Surrogate-model predictions

formula, symmetry, case, functional, remark, result
monoclinic zirconia, -, V_O-B_Zr pair, ML-HSE06, -, association energy for B_Zr′ + V_O^× ⇌ (B_Zr-V_O)′ (positive means attraction) 0.74 eV
zinc oxide, -, Zn_i-Cl_O pair, estimated HSE06, -, association energy for Cl_O^• + Zn_i^•• + 2 e⁻ ⇌ (Cl_O-Zn_i)^• (positive means attraction) -0.62 eV
cadmium telluride, -, "chromium hopping between interstitial positions, neutral", ML-estimated r2SCAN, -, migration barrier 0.51 eV
diamond-cubic Ge, Fd-3m, Bi on Ge's site next to Mg on Ge's site, surrogate HSE06, -, association energy for Fermi level in the middle of the gap (positive means attraction) 0.83 eV
alpha-Al2O3, R-3c, N on O's site next to interstitial C, ML-estimated HSE06, shallow levels aren't counted, acceptor ionization energy (0/-1) 4.9 eV
4H-silicon carbide, -, Mn_i-C_Si pair, surrogate HSE06, -, association energy for C_Si^× + Mn_i^• ⇌ (C_Si-Mn_i)^• (positive means attraction) 1.92 eV
gallium nitride, -, Si_N-F_N pair, ML-HSE06, shallow levels aren't counted, transition level ε(+3/+2) measured from the VBM 0.35 eV
YOF, R-3m, "Ru migration by the interstitial mechanism, rhombohedral, charge +2", ML-estimated r2SCAN, -, migration barrier 2.67 eV